# Learned estimates of DFT results for real and hypothetical materials

[ML-r2SCAN meta-GGA] BGeLiO4 (I-4) (remark: without LO-TO splitting): maximum zone-center phonon frequency (no LO-TO splitting) = 995 cm^-1
[ML-r2SCAN+U] Gd2Mo3O12 (P-421m) (remark: without LO-TO splitting): maximum zone-center phonon frequency (no LO-TO splitting) = 990 cm^-1
[ML-r2SCAN+rVV10] O8TeV2 (Pmmn) (remark: without LO-TO splitting): maximum zone-center phonon frequency (no LO-TO splitting) = 1009 cm^-1
[ML-r2SCAN meta-GGA] Ca3Be2Nb2Si2Ge4 (Immm) (remark: without LO-TO splitting): maximum zone-center phonon frequency (no LO-TO splitting) = 577 cm^-1
[ML-r2SCAN meta-GGA] Hf3Lu4S12 (C2/m) (remark: without LO-TO splitting): maximum zone-center phonon frequency (no LO-TO splitting) = 347 cm^-1
[ML-r2SCAN+rVV10] Li4FeN2 (P-1) (remark: without LO-TO splitting): maximum zone-center phonon frequency (no LO-TO splitting) = 832 cm^-1
[ML-PBEsol+U] O4Sb2V3 (Pmn21) (remark: without LO-TO splitting): maximum zone-center phonon frequency (no LO-TO splitting) = 591 cm^-1
[ML-r2SCAN meta-GGA] LiYF4 (P4/nbm) (remark: without LO-TO splitting): maximum zone-center phonon frequency (no LO-TO splitting) = 525 cm^-1
[ML-r2SCAN meta-GGA] Al3Ga3O24Rh10 (P3m1) (remark: without LO-TO splitting): maximum zone-center phonon frequency (no LO-TO splitting) = 757 cm^-1
[ML-r2SCAN+rVV10] CaLi4P2 (R-3m) (remark: without LO-TO splitting): maximum zone-center phonon frequency (no LO-TO splitting) = 450 cm^-1
[ML-r2SCAN meta-GGA] Fe6Nb2O19Ta2 (P-31m) (remark: without LO-TO splitting): maximum zone-center phonon frequency (no LO-TO splitting) = 834 cm^-1
[ML-PBEsol+U] LuO4Ta (P4/mbm) (remark: without LO-TO splitting): maximum zone-center phonon frequency (no LO-TO splitting) = 845 cm^-1
[ML-r2SCAN meta-GGA] CuLiO2Sr (Cm) (remark: without LO-TO splitting): maximum zone-center phonon frequency (no LO-TO splitting) = 646 cm^-1
[ML-r2SCAN meta-GGA] GeO4Se4V4 (F-43m) (remark: without LO-TO splitting): maximum zone-center phonon frequency (no LO-TO splitting) = 586 cm^-1
[ML-r2SCAN+rVV10] H36C26BrN3O6 (P-1) (remark: without LO-TO splitting): maximum zone-center phonon frequency (no LO-TO splitting) = 3338 cm^-1
[ML-r2SCAN meta-GGA] Bi3CoO6 (Cmc21) (remark: without LO-TO splitting): maximum zone-center phonon frequency (no LO-TO splitting) = 642 cm^-1
[ML-r2SCAN+rVV10] Eu3Sb2S8 (Fdd2) (remark: without LO-TO splitting): maximum zone-center phonon frequency (no LO-TO splitting) = 377 cm^-1
[ML-r2SCAN meta-GGA] MgMn4S8Zn (I-4m2) (remark: without LO-TO splitting): maximum zone-center phonon frequency (no LO-TO splitting) = 375 cm^-1
[ML-r2SCAN meta-GGA] Na4CaSi2Se6 (P-1) (remark: without LO-TO splitting): maximum zone-center phonon frequency (no LO-TO splitting) = 499 cm^-1
[ML-r2SCAN meta-GGA] H2PRbSe4 (C2/m) (remark: without LO-TO splitting): maximum zone-center phonon frequency (no LO-TO splitting) = 1706 cm^-1
[ML-r2SCANh] Be2CsO6RbY2 (P1) (remark: without LO-TO splitting): maximum zone-center phonon frequency (no LO-TO splitting) = 1001 cm^-1
[ML-r2SCAN+U] Fe2MnO6Sc (R3) (remark: without LO-TO splitting): maximum zone-center phonon frequency (no LO-TO splitting) = 647 cm^-1
[ML-r2SCAN+rVV10] Cs2HgSe4Sn (Pmmm) (remark: without LO-TO splitting): maximum zone-center phonon frequency (no LO-TO splitting) = 260 cm^-1
[ML-r2SCAN meta-GGA] Al6BaCa2S12 (P-1) (remark: without LO-TO splitting): maximum zone-center phonon frequency (no LO-TO splitting) = 539 cm^-1